Estimated by a model fitted to DFT

crystal & functional & interfacial work of separation [J m-2] \\
\hline
ZrRu (100) covered by ZrB$_{12}$ (100) & surrogate r²SCAN+rVV10 & 4.3 \\